Fe₂(TeO₄)₃(001) surface (space group P2₁/c) (from the bulk band edges) was studied in ML-r2SCAN+U, where its VBM depth below vacuum equals 8.3 eV. The (-131) surface of C24H32O5 (space group P1) (from the bulk band edges) was studied in ML-hybrid DFT (HSE06), where its VBM depth below vacuum equals 5.9 eV. The (100) surface of CdAs2 (space group Pna21) (from the bulk band edges) was studied in ML-hybrid DFT (HSE06), where its VBM depth below vacuum equals 4.9 eV. Ba₂K₃FeS₆(001) surface (space group P1) (from the bulk band edges) was studied in ML-hybrid DFT (HSE06), where its VBM depth below vacuum equals 4.0 eV. Within ML-DFT (r2SCAN), Ni₃O₄(110) surface (space group Pbam) (from the bulk band edges) is found to have a VBM depth below vacuum of 5.9 eV. BaSr₃Mg₈O₁₂(0001) surface (space group P6̄m2) (from the bulk band edges) was studied in ML-DFT (r2SCAN), where its VBM depth below vacuum equals 3.1 eV. Within ML-DFT (r2SCAN), C₂₈H₂₂N₈O₆(011) surface (space group P1̄) (from the bulk band edges) is found to have a VBM depth below vacuum of 5.8 eV. Lu₃TaNbB₃O₁₄(100) surface (space group Cmm2) (from the bulk band edges) was studied in ML-DFT (r2SCAN), where its VBM depth below vacuum equals 7.2 eV. The (001) surface of Al2Si2O7 (space group C2/m) (from the bulk band edges) was studied in ML-DFT (r2SCAN), where its VBM depth below vacuum equals 9.0 eV. Within ML-DFT (r2SCAN), Cu₂MnF₆(201̄) surface (space group C2/m) (from the bulk band edges) is found to have a VBM depth below vacuum of 6.4 eV. Within ML-hybrid DFT (HSE06), the (132) face of rubidium calcium chloride (RbCaCl₃) (space group Pnma) (from the bulk band edges) is found to have a VBM depth below vacuum of 8.3 eV. Within ML-DFT (r2SCAN), the (112̄) face of CaScO(AsO₄) (space group C2/c) (from the bulk band edges) is found to have a VBM depth below vacuum of 7.5 eV. Within ML-hybrid DFT (HSE06), the (010) face of strontium metaniobate (SrNb₂O₆) (space group Pbcn) (from the bulk band edges) is found to have a VBM depth below vacuum of 8.4 eV. Within ML-DFT (r2SCAN), Sr₁₂Al₃P₁₃(113) surface (space group F222) (from the bulk band edges) is found to have a VBM depth below vacuum of 3.6 eV. The (101) face of magnesium fluoride (MgF₂) (space group P4₂/mnm) (from the bulk band edges) was studied in ML-DFT (r2SCAN), where its VBM depth below vacuum equals 9.4 eV. Within ML-hybrid DFT (HSE06), the (001) surface of LiAlAt4 (space group P21/c) (from the bulk band edges) is found to have a VBM depth below vacuum of 6.4 eV.